Surrogate-model predictions

crystal; space group; case; theory; result
α-quartz SiO2; -; V_Si defect as a nearest neighbour of the Cd-on-Si substitution; surrogate HSE06; stabilization energy of the pair in Cd_Si(-2) + v_Si(-1) → Cd_Si–v_Si(-3) 0.93 eV
cubic Y2O3; -; nearest-neighbor pair of substitutional phosphorus on the yttrium sublattice and nitrogen in place of one oxygen atom; estimated HSE06; complex binding energy for total charge +5 0.61 eV
theta-Al2O3; -; Si occupying one Al site with Cu at an interstitial site as its nearest neighbour; surrogate HSE06; binding energy (positive if they attract) (Si_Al(+1) + Cu_i(-1) → Si_Al–Cu_i(0)) 1.68 eV
wurtzite AlN; P63mc; nearest-neighbour pair of B at a site normally held by Al and one P atom in place of a host N atom; estimated HSE06; pair binding energy at total charge +4 2.09 eV
beta-Ga2O3; C2/m; F substituting for O next to a Cl_i interstitial; ML-HSE06; binding energy (positive if they attract) (Fermi level at the host's own trapped hole's level) -0.19 eV
3C-SiC; -; complex of Li at an interstitial site and a single P atom replacing Si at nearest-neighbour separation; ML-predicted HSE06; binding energy (attraction positive) for P_Si(+1) + Li_i(+1) → P_Si–Li_i(+2) -0.53 eV
monoclinic HfO2; -; N_O-Sc_Hf complex; estimated HSE06; complex binding energy, N_O(+4) + Sc_Hf(-1) → N_O–Sc_Hf(+3) 1.47 eV
wurtzite GaN; P63mc; S replacing a N atom paired with a missing Ga atom; ML-HSE06; binding energy of the neutral pair 4.02 eV
diamond-cubic Ge; Fd-3m; Be atom occupying a Ge site paired with Sn on the Ge site; ML-estimated HSE06; binding energy (positive if they attract) (Be_Ge(-2) + Sn_Ge(0) → Be_Ge–Sn_Ge(-2)) 0.01 eV
beta-Si3N4; -; Mn substituting for Si directly beside a single H interstitial; surrogate HSE06; binding energy (positive if they attract) (Mn_Si(+1) + H_i(+1) → Mn_Si–H_i(+2)) -0.6 eV
zinc-blende BAs; -; 1NN complex of the B monovacancy with one Li atom in an interstitial position; ML-HSE06; complex binding energy for total charge -2 2.82 eV
HfZrO4; Pc; substitutional Mg on the Hf site as a nearest neighbour of Fe at a site normally held by Hf, an ordered alloy; ML-HSE06; binding energy for Fe_Hf(-3) + Mg_Hf(-2) → Fe_Hf–Mg_Hf(-5) -0.73 eV
B4 ZnO; -; single Ni interstitial next to one Na atom in place of a host Zn atom; estimated HSE06; binding energy evaluated at the valence band's top 1.52 eV
zinc-blende GaAs; -; one Si atom in place of a host Ga atom paired with Hf substituting for Ga at nearest-neighbour distance; estimated HSE06; binding energy at E_F = the conduction band's bottom -0.22 eV
monoclinic ZrO2; -; Sr on Zr's site next to Ta on Zr's site; estimated HSE06; binding energy (positive if they attract) (between neutral defects) 3.42 eV
2H-MoS2; -; Mg on Mo's site next to N on S's site; ML-HSE06; neutral-state association energy 0.7 eV
InGaZnO4; P2/m; Hf on In's site next to Se on O's site, an ordered alloy; ML-predicted HSE06; binding energy for Hf_In(+1) + Se_O(+2) → Hf_In–Se_O(+3) -0.56 eV
anatase TiO2; -; La on Ti's site next to Sr on Ti's site; estimated HSE06; binding energy (positive if they attract) (La_Ti(-1) + Sr_Ti(-2) → La_Ti–Sr_Ti(-3)) -0.1 eV
rutile GeO2; P42/mnm; Si on O's site next to interstitial Cu; ML-predicted HSE06; binding energy (positive if they attract) (Si_O(-1) + Cu_i(+1) → Si_O–Cu_i(0)) 1.33 eV
c-Si; -; extra, interstitial Na atom beside Mg at a Si site; ML-predicted HSE06; defect-pair binding energy for Mg_Si(-1) + Na_i(+1) → Mg_Si–Na_i(0) 0.79 eV
h-BN; -; Mg on B's site next to Sb on B's site; ML-estimated HSE06; neutral binding energy 2.22 eV